Estimates for ideal, clean interfaces

Calculations on C2/c Cu6Sn5(110) on P63/mmc Hf(0001) with ML-predicted r2SCAN+rVV10 yield a work of interfacial separation of 3.23 J/m2.
With ML-predicted r2SCAN+rVV10, we obtain for ZnWO$_4$(010) deposited on SiC$_2$N$_4$(100) a work of interfacial separation of 0.8 J/m2.
Calculations on PaAs(100) deposited on cubic ZnS(110) with ML-predicted r2SCAN+rVV10 (remark: this method failed a lab check: work of separation) yield a work of interfacial separation of 0.86 J/m2.
With ML-predicted r2SCAN+rVV10, we obtain for CoAl(110) on top of quartz-type GeO$_2$(0001) (remark: this method failed a lab check: a work of adhesion's change between two substrates) a work of separation (WoS) of 0.41 J/m2.
Calculations on Cd(0001) deposited on c-BN(110) with ML-predicted r2SCAN+rVV10 (remark: this method failed a lab check: work of separation) yield a work of interfacial separation of 0.45 J/m2.
With ML-predicted r2SCAN+rVV10, we obtain for P-3m1 Ta2C(01-11) on Pm-3m YPt3(111) a work of interfacial separation of 3.59 J/m2.
With ML-predicted r2SCAN+rVV10, we obtain for Im-3m Cr(110) on I4/mmm ZrH2(101) a work of interfacial separation of 2.79 J/m2.
With ML-predicted r2SCAN+rVV10, we obtain for ScAl$_3$(110) deposited on CrB$_4$(100) a work of interfacial separation of 4.26 J/m2.
With ML-predicted r2SCAN+rVV10, we obtain for P63mc CdBr2(0001) on Fm-3m LiH(100) a work of interfacial separation of 0.23 J/m2.
With ML-predicted r2SCAN+rVV10, we obtain for AuSn$_4$(010) deposited on SrSe(100) (remark: this method failed a lab check: work of separation) a work of interfacial separation of 0.73 J/m2.
With ML-predicted r2SCAN+rVV10, we obtain for SrPd$_2$(100) deposited on PrSF(001) (remark: this method failed a lab check: work of separation) a work of interfacial separation of 1.47 J/m2.
With ML-predicted r2SCAN+rVV10, we obtain for I4/mmm NbPd3(112) on P63/mmc Al5C3N(0001) (remark: this method failed a lab check: work of separation) a work of interfacial separation of 1.98 J/m2.
Calculations on PdSb$_2$(111) deposited on YMg(111) with ML-predicted r2SCAN+rVV10 yield a work of interfacial separation of 3.2 J/m2.
Calculations on AlNbO$_4$(001) deposited on ScTaO$_4$(11-1) with ML-predicted r2SCAN+rVV10 yield a work of interfacial separation of 1.35 J/m2.
With ML-predicted r2SCAN+rVV10, we obtain for W(110) on top of MoB(112) (remark: this method has passed no lab check, and failed one on pairs that react) a work of separation (WoS) of 5.16 J/m2.
With ML-predicted r2SCAN+rVV10, we obtain for C2/m Pt3Si(11-1) on P212121 BaSiO3(001) (remark: this method failed a lab check: work of separation) a work of interfacial separation of 1.35 J/m2.
Calculations on Lu(0001) deposited on SnTe(111) with ML-predicted r2SCAN+rVV10 (remark: this method failed a lab check: work of separation) yield a work of interfacial separation of 2.21 J/m2.
Calculations on PtAl(100) deposited on CuBSe$_2$(110) with ML-predicted r2SCAN+rVV10 (remark: this method failed a lab check: work of separation) yield a work of interfacial separation of 0.79 J/m2.
Calculations on RuO$_2$(100) deposited on Ni$_2$In$_3$(10-10) with ML-predicted r2SCAN+rVV10 yield a work of interfacial separation of 1.85 J/m2.
With ML-predicted r2SCAN+rVV10, we obtain for Ti$_2$O$_3$(0001) deposited on Pd$_3$P$_2$S$_8$(0001) (remark: this method failed a lab check: work of separation) a work of interfacial separation of 0.7 J/m2.
Calculations on PtS(101) deposited on trigonal GeO$_2$(10-11) with ML-predicted r2SCAN+rVV10 yield a work of interfacial separation of 1.33 J/m2.
With ML-predicted r2SCAN+rVV10, we obtain for MgB$_2$(10-11) deposited on monoclinic Ga$_2$O$_3$(100) (remark: this method failed a lab check: work of separation) a work of interfacial separation of 1.1 J/m2.
Calculations on trigonal SiO$_2$(10-10) deposited on BaMg$_2$Sb$_2$(0001) with ML-predicted r2SCAN+rVV10 yield a work of interfacial separation of 2.02 J/m2.
With ML-predicted r2SCAN+rVV10, we obtain for ErAuSn(110) deposited on HgCdO$_2$(100) a work of interfacial separation of 2.47 J/m2.